Estimated by a model fitted to DFT

An In–Ta defect pair (In_{Hf}–Ta_{Zr}) in hafnium zirconate (Pc) (alloy in an ordered configuration) was studied in estimated HSE06 hybrid DFT, where its association energy (Fermi level at the host's own trapped hole's level, positive = bound) equals -0.03 eV.
Cu_{i} diffusion in zinc-blende ZnTe (q = 0) was studied in surrogate HSE06 hybrid DFT, where its migration barrier equals 0.28 eV.